A fitted model's guesses for possibly hypothetical materials.

Ni(111) on top of OsB₂(210) by ML-r2SCAN+rVV10 (remark: this method failed a lab check) -> work of separation 3.84 J/m²
Hf(0001) on top of SrF₂(110) by ML-r2SCAN+rVV10 (remark: this method failed a lab check) -> work of separation 0.80 J/m²
Sn(100) on top of PbF₂(111) by ML-r2SCAN+rVV10 (remark: this method failed a lab check) -> work of separation 0.38 J/m²
Ir(111) on K-ended KMgF3(001) (cubic perovskite structure) by ML-r2SCAN+rVV10 (remark: this method failed a lab check) -> work of separation 0.36 J/m²